{"compound": "AgHoSTe", "space_group": "P3m1", "method": "ML-r2SCAN", "electronic permittivity by r2SCAN": 7.66}
{"compound": "Sr5Ta2Te10", "space_group": "Cmc21", "method": "ML-r²SCANh", "electronic permittivity": 7.36}
{"compound": "ZnTeS3", "space_group": "P63", "method": "ML-r2SCAN", "electronic permittivity": 6.98}
{"compound": "GaO6PtSb", "space_group": "P42nm", "method": "ML-HSE06", "electronic permittivity": 4.96}
{"compound": "Ba2SeS", "space_group": "R3m", "method": "ML-r²SCAN and r²SCAN+rVV10", "electronic permittivity": 4.60}
{"compound": "NH4GaSiO4", "space_group": "Pna21", "method": "ML-r2SCAN", "electronic permittivity": 2.53}
{"compound": "Ti2MnSnCl12", "space_group": "Amm2", "method": "ML-r2SCAN", "electronic permittivity by r2SCAN": 4.07}
{"compound": "Cu9Ge4Hf8Li15O36", "space_group": "P-1", "method": "ML-r²SCAN+U", "electronic permittivity": 4.07}
{"compound": "Br2Sr3Te2", "space_group": "R-3m", "method": "ML-HSE06", "electronic permittivity": 4.13}
{"compound": "MgO4Sr3", "space_group": "Pnnm", "method": "ML-HSE06", "electronic permittivity": 3.29}
{"compound": "OSeTb", "space_group": "Cmce", "method": "ML-r2SCAN", "electronic permittivity": 6.94}
{"compound": "F4Sr", "space_group": "P42nm", "method": "ML-HSE06", "electronic permittivity": 2.73}
{"compound": "dibarium ferrite", "space_group": "Imma", "method": "ML-HSE06", "electronic permittivity": 4.67}
{"compound": "KCuTh2V2O12", "space_group": "Pbcm", "method": "ML-r2SCAN", "electronic permittivity by r2SCAN": 4.47}
{"compound": "K2Zn2Be2Ge3O11", "space_group": "P-1", "method": "ML-HSE06", "electronic permittivity": 2.80}
{"compound": "KReO4", "space_group": "I41/a", "method": "ML-r²SCANh", "electronic permittivity": 2.57}
{"compound": "Co2Li3N6YZr2", "space_group": "Cm", "method": "ML-r2SCAN", "electronic permittivity by r2SCAN": 10.1}
{"compound": "lead sesquioxide", "space_group": "R-3", "method": "ML-r²SCAN and r²SCAN+rVV10", "electronic permittivity": 5.31}
{"compound": "ordered YCdBr0.25Cl0.75O2", "space_group": "P-1", "method": "ML-r2SCAN", "electronic permittivity": 3.82}
{"compound": "O8PbSnW2", "space_group": "C2", "method": "ML-r2SCAN", "electronic permittivity": 5.13}
{"compound": "BaGe2Na2O6", "space_group": "P21", "method": "ML-r2SCAN", "electronic permittivity": 2.81}
{"compound": "LiTiIn2O6", "space_group": "C2/c", "method": "ML-r²SCAN+U and HSE06", "electronic permittivity": 4.55}
{"compound": "ordered Cs1.5Li4.5YSb3", "space_group": "Fmm2", "method": "ML-r2SCAN", "electronic permittivity": 7.15}
{"compound": "HgMn2O4", "space_group": "I41/a", "method": "ML-HSE06", "electronic permittivity": 5.86}
{"compound": "CoF3Na", "space_group": "Pm-3m", "method": "ML-HSE06", "electronic permittivity": 2.20}
{"compound": "Ag3Ba2F15Sr", "space_group": "P-1", "method": "ML-r2SCAN", "electronic permittivity": 2.95}
{"compound": "As3Fe4O16", "space_group": "P-43m", "method": "ML-HSE06", "electronic permittivity": 4.12}
{"compound": "Ca2MgSb2", "space_group": "Cmc21", "method": "ML-r²SCAN and r²SCAN+rVV10", "electronic permittivity": 9.1}
{"compound": "GePdTi", "space_group": "F-43m", "method": "ML-HSE06", "electronic permittivity": 18.2}
{"compound": "CsNa2AuO2", "space_group": "Pnnm", "method": "ML-r²SCAN and HSE06", "electronic permittivity": 3.37}
{"compound": "CGeO5Sr", "space_group": "C2/c", "method": "ML-r2SCAN", "electronic permittivity by r2SCAN": 3.16}
{"compound": "CaO72Sr11V24", "space_group": "Pm", "method": "ML-r2SCAN", "electronic permittivity": 3.71}